At the ML-r²SCAN level, C₂₃Si₇₇ glass (density 2.384 g/cm³) (remark: a learned potential made the glass) shows a static dielectric constant of 18.